| Formula | Symmetry | System | Theory | Remark | E_vac − E_VBM [eV] |
|---|---|---|---|---|---|
| (112̄0) ordered CdSe₀.₂₅S₀.₇₅ surface | R3m | - | ML-r²SCAN | - | 6.12 |
| (131) LiLa₄AlO₈ surface | Cmmm | - | ML-r²SCAN | - | 5.60 |
| AgRhS2 | P21/m | (001) surface | ML-r²SCAN | - | 4.90 |
| (011̄2) PtCdI₆ surface | R3̄ | - | ML-r2SCAN+rVV10 | - | 6.22 |
| (110) CsNiThSe₃ surface | P1̄ | - | ML-r²SCAN | - | 3.53 |
| LiURuO6 | P-31c | (10-11) surface | ML-r²SCAN | - | 6.37 |
| GaMo4Te4S4 | F-43m | (110) surface | ML-r²SCAN | - | 5.03 |
| (101) LuFe₂CrO₆ surface | P1 | - | ML-r²SCAN | - | 4.91 |
| (100) B₅H₂₈C₂₀ surface | Pmna | - | ML-r2SCAN+rVV10 | - | 4.49 |
| LiIn2AlSb2Te2 | P-4m2 | (113) surface | ML-r2SCAN+rVV10 | - | 5.12 |
| (010) MgAl₂SnN₄ surface | Pc | - | ML-r2SCAN+rVV10 | - | 5.17 |
| (001) KNa₃Li₁₂Ti₄O₁₆ surface | I4/m | - | ML-r²SCAN | - | 4.73 |
| (130) Tl₃C₃Cl₂ surface | Cmcm | - | ML-r²SCAN | - | 4.57 |
| ThHgTe2 | R-3m | (0001) surface | ML-r2SCAN+rVV10 | - | 5.46 |
| (101) magnesium silicon nitride surface | I4̄2d | - | ML-r2SCAN+rVV10 | - | 4.32 |
| (111) RbAgCdTe₂ surface | I4̄m2 | - | ML-r²SCAN | - | 4.39 |
| AgSrBiMoO6 | P21/m | (150) surface | ML-r²SCAN | - | 5.61 |
| (001) barium oxide surface | I4/m | - | ML-r2SCAN+rVV10 | - | 3.05 |
| (100) ScLaAl₂O₆ surface | P2₁/m | - | ML-r²SCAN | - | 6.11 |
| (0001) RaSc(BiO₃)F₂ surface | P6̄2c | - | ML-r²SCAN | - | 4.72 |
| (100) copper sulfate surface | Cmcm | - | ML-r²SCAN | - | 7.96 |
| (100) Ba₄TiAs₄ surface | P2₁/c | - | ML-r²SCAN | - | 3.07 |
| (101̄0) La₄VOSe₆ surface | P6₃mc | - | ML-r²SCAN | - | 4.80 |
| (101̄) Nd₂Cu₃SbTe₂S₄ surface | P1̄ | - | ML-r²SCAN | 4f levels left out | 4.85 |